Estimated by a model fitted to DFT

Within ML-estimated r2SCAN+rVV10, a Mo(110) (Im-3m)/AgBr(111) (Fm-3m) stack (remark: this method failed a lab check: work of separation) is found to have a work of separation of 1.65 J/m².

Within ML-estimated r2SCAN+rVV10, a CuSe2(001) (Pnnm)/Ag2SeO4(001) (Fddd) stack (remark: this method failed a lab check: work of separation) is found to have a work of separation of 0.7 J/m².

a Ti5Te4(110) (I4/m)/La2SiO5(100) (P2_1/c) stack was studied in ML-estimated r2SCAN+rVV10 (remark: this method failed a lab check: work of separation), where its work of separation equals 0.71 J/m².

Within ML-estimated r2SCAN+rVV10, the CuAl2-type Mo2B(101)–V(110) interface (remark: this method has passed no lab check, and failed one on pairs that react) is found to have a work of separation of 5.24 J/m².

Within ML-estimated r2SCAN+rVV10, a MgAl2O4(100) (Fd-3m)/Ga2AsP(001) (P-4m2) [zincblende (100)] stack is found to have a work of separation of 2.04 J/m².

a Nb2C(100) (Pnma)/Na(110) (Im-3m) stack was studied in ML-estimated r2SCAN+rVV10, where its work of separation equals 1.21 J/m².

Within ML-estimated r2SCAN+rVV10, a Cd(10-11) (P6_3/mmc)/PbS(110) (Fm-3m) stack (remark: this method failed a lab check: work of separation) is found to have a work of separation of 0.71 J/m².

a ThOSe(001) (P4/nmm)/NdOCl(001) (P4/nmm) stack was studied in ML-estimated r2SCAN+rVV10, where its work of separation equals 0.76 J/m².